trigonal Cd4Te3Se in P3m1, No. 156 by ML-r2SCAN+rVV10 -> average linear thermal expansion coefficient at 300 K 4 ppm/°C
monoclinic Ca6Pt2N (201) in C2/m, No. 12 by an ML model of the study of adsorption in HSE06 (starting from r2SCAN's structures) -> ΔE_ads(CO) at the HSE06 level -1.3 eV
tetragonal Hf4NbN5 in I4/mmm, No. 139 by ML-r²SCAN -> bulk modulus 290 GPa
rhombohedral Mg8O13 (11-23) in R-3, No. 148 by ML-r²SCAN -> surface formation energy 1.2 J/m2
Y3Ba gate electrode on a-HfO2 by ML-r²SCAN (remark: a learned potential made the glass) -> unrelaxed work of separation 3.1 J/m2
LaAuAlAsO6 in F-43m by ML-r²SCAN -> ε_elec from r2SCAN 5.3
monolayer PdSe2 on V(110) by ML-r2SCAN+rVV10 -> unrelaxed work of separation W_sep 5.5 J/m2
orthorhombic P2O3H4 (111) in Pcca, No. 54 by ML-r2SCAN+rVV10 -> surface formation energy 0.2 J/m2
monoclinic Fe2C2Te5 in C2/m, No. 12 by ML-r2SCAN+rVV10 -> heat of formation 0.1 eV/atom
rhombohedral CsGdTe2 in R-3m, No. 166 by ML-r2SCAN+rVV10, quasi-harmonic to first order -> mean linear thermal expansion coefficient at 300 K from r2SCAN 15 ppm/°C
I41/amd YPO4(110) on P42/mnm GeO2(100) by ML-r2SCAN+rVV10 (remark: this method failed a lab check) -> W_sep 0.9 J/m2
Be (0001)/CaF2 (111) by ML-r2SCAN+rVV10 with HSE06 band edges -> n-SBH 4.0 eV